Estimates, from a fitted model

For each compound: ML-estimated compression modulus [gigapascals]; ML-estimated formation enthalpy [eV atom⁻¹]; ML-estimated highest zone-centre phonon frequency [THz]; ML-estimated volume per atom [Å³/atom]; ML-estimated Debye temperature [kelvins]
thulium cerium aluminum oxide (Tm$_{0.9985}$Ce$_{0.0015}$AlO$_3$) 212, -3.78, 22.1, 9.99, 606
Ge$_8$H$_5$V$_2$O$_6$Te$_2$ 28.4, -0.83, 57.3, 16.60, 223
Na$_6$NiIF$_{13}$ 39.8, -2.54, 16.4, 13.20, 339
SrLaCuNbO$_6$ 128, -2.88, 23.3, 12.69, 413
Al2Si2O7 163, -3.27, 34.7, 10.62, 805
manganese tin germanide (Mn$_3$Sn$_2$Ge$_6$) (P-31c) 78, -0.07, 7.51, 17.24, 311
scandium gallium oxide (ScGaO$_3$) (P6$_3$cm) 204, -3.11, 21.4, 11.04, 623
MgCrAsCl$_2$O$_{12}$ 26.3, -0.96, 38.1, 14.30, 326